Learned estimates of DFT results for materials that may not exist:

ML-r2SCAN+rVV10 run on CsYTeS (space group P63mc) finished: predicted smallest valence-to-conduction band separation at the same k-point = 2.33 eV